Ca2Ti3Rh17Au6 (space group R-3m) by ML-r²SCAN → estimated band gap 0.00 eV
PtAu3Zn8 (space group P-3) by ML-r²SCAN → mean linear thermal expansion at 300 K 17.1 ppm/K
InAl2Sb3 (space group Cc) by ML-r²SCAN → shear modulus 29.3 GPa
ZnCl2(100)/HoAuSn(110) by ML-r²SCAN+rVV10 with HSE06 band edges (remark: 4f levels left out) → valence offset (film less substrate) -4.08 eV
Bi3GaO6 (space group Ia-3), Bi vacancy, in the growth that favours it most by ML-r²SCAN with HSE06 band edges (remark: further charges may be stable) → formation energy with Fermi level in mid gap 1.28 eV
Y4TiF16 (space group P-1) by ML-r²SCAN and HSE06 → static dielectric constant 9.7
copper, dilute limit of Au doping by ML-r²SCAN → heat of solution from its element 0.11 eV
Ca5VP4 (space group P1) by ML-HSE06, on the structure from HSEsol → electronic permittivity in HSE06 8.8
PdAg2Ga8 (111) (space group C2/m) by ML-GGA-PBEsol → work function 4.26 eV
Ba3Li2Ti4Rh3 (space group P3m1) by ML-r²SCAN → formation energy -0.26 eV/atom
tantalum (space group Im-3m), dilute limit of Nb doping by ML-r²SCAN → heat of solution from its element 0.06 eV
ZnW3 (space group Immm), (001) surface by ML-RPBE → adsorption energy of Cl by RPBE -1.16 eV
CuPd(110) coating on rutile-structured SiO2(100) by ML-r²SCAN+rVV10 with HSE06 band edges → electron barrier 2.50 eV
Ga6Sn3Mo2Os12Pd27 (space group P4/mmm) by ML-r²SCAN → resistivity at 300 K 43.6 μΩ cm
Sc2SSe2 (space group Immm) by ML-r²SCAN+rVV10 (remark: without LO-TO splitting) → highest zone-center phonon 320 cm-1
AlN(11-20) with an Ag(111) overlayer, lattice match 4 by ML-r²SCAN+rVV10 with HSE06 band edges (remark: this method failed a lab check) → electron barrier 2.84 eV
amorphous Hf81Sc19 oxynitride with 50% N by ML-r²SCAN+rVV10 (remark: a learned potential made the glass) → Young's modulus 161 GPa
Y5Si2Mo7Pt7 (space group P-3m1) by ML-r²SCAN → resistivity at 300 K 121 μΩ cm
SrCa5Au6 (space group P-31m), (2-1-11) surface by an ML model of the study of adsorption in HSE06+D4 (starting from r²SCAN's structures) → adsorption energy of OH by HSE06+D4 -1.67 eV
KGa5Te8 (space group P2) by ML-r²SCAN, quasi-harmonic to first order → mean linear thermal expansion at 300 K by r2SCAN 14.1 10⁻⁶/K
CoFeIn2AlO7 (space group P63mc) by ML-r²SCAN+U → hole mass 8.1 m_e
GaAs0.625Sb0.375/In0.375Ga0.625As0.0625P0.9375 on Hg0.1875Cd0.8125S(110) by ML-HSE06 with spin–orbit coupling (remark: this method failed a lab check) → electron barrier from the first layer into the second -0.03 eV
amorphous 88.7Nb2O5·11.3PbO by ML-r²SCAN+rVV10 (remark: a learned potential made the glass) → formation energy -2.79 eV/atom
Sr6HoSc(BO3)6 (space group R-3), at T = 300 K by ML-r²SCAN → isotopically pure lattice thermal conductivity 1.63 W/(m K)
Sr13Al2 (space group P-1), (100) surface by ML-r²SCAN+rVV10 → work function 2.62 eV
Zr2OP2 (space group P1), P–O antisite pair, charge: 0 by ML-r²SCAN → energy to exchange two nearby atoms 2.83 eV
In6WO12 (space group R-3), substitutional Fe on the In site by ML-r²SCAN with HSE06 band edges (remark: further charges may be stable) → transition level above valence band (+1/0) 1.36 eV
In2AlAsP2 (space group Cc) by ML-r²SCAN+rVV10 → mean lattice thermal conductivity with one isotope of each element at 300 K by the Boltzmann equation in r2SCAN 22.6 W/(m K)
AgInO2(01-12) with a Ti(10-10) overlayer by ML-r²SCAN+rVV10 with HSE06 band edges (remark: this method failed a lab check) → electron barrier -0.30 eV
In(001)/single-layer MoTe2 junction by ML-r²SCAN+rVV10 with HSE06 band edges (remark: this method failed a lab check) → electron barrier 0.46 eV
Ba3ZnRu2O9 (10-10) (space group P63/mmc), from the bulk band edges by ML-HSE → ionization potential 5.10 eV
SrAu2P4(001) (Fddd) with an Ag(111) overlayer by ML-r²SCAN+rVV10 with HSE06 band edges (remark: this method failed a lab check) → electron barrier 0.42 eV